Machine-learning estimates, not calculations

P63/mmc Pt2Si3(0001) on P-6m2 LiPd(0001) | surrogate r²SCAN+rVV10 | work of separation: 3.12 J/m²
Pm-3n W(110) on P63/mmc V2GaC(0001) | surrogate r²SCAN+rVV10 | work of separation: 5.47 J/m²
ZrSi2 (010) (Cmcm)/CuAl2 (211) (I4/mcm) interface | surrogate r²SCAN+rVV10 | work of separation: 3.13 J/m²
ZnS (10-10) (P63mc) [4H polytype]/MgTe2O5 (010) (Pbcn) interface | surrogate r²SCAN+rVV10 | work of separation: 0.67 J/m²
P63/mmc YCuO2(11-22) on R-3m LiRhO2(10-14) | surrogate r²SCAN+rVV10 | work of separation: 1.62 J/m²
In (101) (I4/mmm)/AlAs (110) (F-43m) interface | surrogate r²SCAN+rVV10 (remark: this method failed a lab check: work of separation) | work of separation: 0.73 J/m²
Ca3VN3 (010) (Cmcm)/Fe2O3 (0001) (R-3c) interface | surrogate r²SCAN+rVV10 | work of separation: 2.79 J/m²
Y3Ge5 (011) (Fdd2)/RbH (110) (Fm-3m) interface | surrogate r²SCAN+rVV10 (remark: this method failed a lab check: work of separation) | work of separation: 0.89 J/m²